Estimates, from a fitted model

For each compound: ML-estimated direct band gap [eV]; ML-estimated isotropic shear modulus [GPa]
Al<sub>4</sub>As<sub>8</sub>BaGa<sub>2</sub>Zn<sub>2</sub> 1.52, 38
In<sub>0.1</sub>Sn<sub>0.9</sub>S 1.29, 19
Cu<sub>3</sub>BiMn<sub>1.2</sub>S<sub>1.8</sub> 0.89, 24
HgLi<sub>3</sub>Br<sub>5</sub> (Pnma) 3.57, 7.7
Ta0.21Hf0.79N0.5O1.5 3.22, 110
CoCeO<sub>3</sub> 1.81, 63
Mg<sub>2</sub>SbN<sub>3</sub> 3.34, 64
Ga<sub>4</sub>SiC<sub>4</sub> 2.60, 100
RuScLaBaO<sub>6</sub> 1.52, 65
Cu<sub>2</sub>Cs<sub>2</sub>As<sub>2</sub>Se<sub>5</sub> 1.57, 10
Sr4P2S9 3.58, 19
DyP<sub>0.1</sub>As<sub>1.9</sub>O<sub>4</sub> 4.41, 28
ZnCaC 1.54, 55
SnS0.5Se0.5 1.13, 21
Sn<sub>2</sub>Ag<sub>2</sub>Ba<sub>3</sub>Se<sub>8</sub> 1.77, 19
Fe<sub>2</sub>AgI<sub>7</sub> 1.62, 7.3
SnMoSe4 0.87, 22
CuNdSrSe<sub>3</sub> (Cmcm) 2.21, 26
BiNaCs<sub>2</sub>Br<sub>6</sub> 3.47, 9
RhSi<sub>3</sub>Sb<sub>3</sub> 0.98, 52
Ca<sub>3</sub>H<sub>18</sub>N<sub>3</sub>Ta<sub>2</sub>I<sub>9</sub> 2.50, 7.4
ZnAlKO<sub>3</sub> 5.36, 39
AlN<sub>0.92</sub>O<sub>0.08</sub> 5.73, 120
In<sub>5</sub>Ag<sub>0.19</sub>Cu<sub>0.81</sub>S<sub>8</sub> (Fd-3m) 1.61, 25
Ag<sub>2</sub>Sn<sub>2</sub>Ca<sub>3</sub>S<sub>8</sub> 2.55, 23
Ag<sub>2</sub>Hf<sub>2</sub>Eu<sub>3</sub>Se<sub>8</sub> 1.43, 24
KGeBr<sub>3</sub> 3.03, 6.3
NiSb<sub>1.96</sub>W<sub>0.04</sub>O<sub>6</sub> 2.82, 100
FeGe<sub>3</sub>P<sub>3</sub> 0.84, 71
Sn<sub>21</sub>H<sub>14</sub>Br<sub>16</sub>O<sub>20</sub> 3.14, 11
Ca0.98Mn0.02TiO3 3.61, 110
CdSiN<sub>2</sub> 3.98, 90